In place of calculations or measurements, all entries below give a machine-learned model's estimate of what the named method would yield. Some random noise has been added.

The ML-estimated r2SCAN value of the relaxed interfacial work of separation for a film of Pt(001) on rock salt-type MgO(110) with H at an areal density of 4.7 nm^-2 at the interface (remark: not checked against measurements) is 1.6 J/m2.
For a system consisting of the interface between Sn(100) and Co-ended CoSi(111) (FeSi structure) containing B impurities at 1.2e15 cm⁻² (remark: not checked against measurements), the ML-estimated r2SCAN relaxed interfacial work of separation is about 0.8 J/m2.
For the relaxed work of separation of TiN(001) on ThO2(110) (fluorite structure) with 0.41 ML of C between them (remark: not checked against measurements), ML-estimated r2SCAN yields about 0.9 J/m².
ML-estimated r2SCAN puts the work of separation (relaxed separated slabs minus the joined interface, per unit area, with the impurity on its preferred side) for the Sb(0001)/C54-type TiSi2(111) interface after the addition of 6.2 atoms/nm² of O (remark: not checked against measurements) at about 0.1 J/m².
Property: interfacial work of separation (both surfaces relaxed, impurity retained by the one that binds it more strongly); system: V(110)/rutile-type TiO2(100) with Si at a dose of 1.1e15 cm^-2 between film and substrate (remark: not checked against measurements); ML-estimated r2SCAN value: 0.9 J/m2.
With exchange and correlation described by ML-estimated r2SCAN, the separation energy per unit area (after relaxation, impurity kept on the side that minimizes the energy) for Ta2O5(110) (B-type pentoxide structure) covered first with F at an areal density of 4.1 nm^-2 and then with Ir(001) (remark: not checked against measurements) is about 0.72 J/m².
The predicted relaxed work of adhesion for the Pd(111)/WO3(010) (monoclinic tungsten trioxide structure) interface after the addition of B impurities at 5.4e14 cm⁻² (remark: not checked against measurements), using ML-estimated r2SCAN, is about 1.1 J/m².
If ML-estimated r2SCAN+rVV10 is used for the Ca(111)-on-Al-ended 211 MAX-type V2AlC(0001) interface carrying 8.6 atoms/nm² of H (remark: this method has passed no lab check, and failed one on pairs that react), the resulting film-substrate work of separation (including relaxation, with the impurity remaining on the surface where it is more stable) is 1.3 J/m2.
The ML-estimated r2SCAN+rVV10 result for the relaxed work of separation of Nb(110) on BaF2(110) (fluorite structure) with 13.4 atoms/nm² of N between them (remark: this method failed a lab check: a work of adhesion's change between two substrates) is about 0.74 J/m².
Checked the ML-estimated r2SCAN+rVV10 work of separation (relaxed, with the impurity staying on whichever surface gives the lower energy) for Pd(111) bonded to wolframite-type ZnWO4(010) with an amount of Al equivalent to 0.15 ML in between (remark: this method failed a lab check: a work of adhesion's change between two substrates) and got about 1.17 J/m².
With exchange and correlation described by ML-estimated r2SCAN, the impurity-modified work of separation for Pb(111) on V-ended 211 MAX-type V2AlC(0001) with an amount of H equivalent to 1.00 ML trapped beneath the film (remark: not checked against measurements) is 1.1 J/m2.
